Predictions of a model fitted to DFT (not simulated directly).

ML-r2SCAN+rVV10 run on amorphous Ta71Nb15Ge14 oxide (remark: a learned potential made the glass) finished: density ρ = 6.51 g/cm³
ML-r2SCAN+rVV10 run on amorphous Si39Ge24Te37 (remark: a learned potential made the glass) finished: Young's modulus of elasticity = 42.8 GPa
ML-r2SCANh run on Rb4Na4Fe2O7 (space group P2_1/c, no. 14) finished: static dielectric constant κ = 9.7
ML-r2SCAN+U run on Mn2Rh2O7 (space group Fd-3m, no. 227), neutral Rh vacancy defect (Vac_Rh), Rh-rich conditions finished: energy of formation = 4.19 eV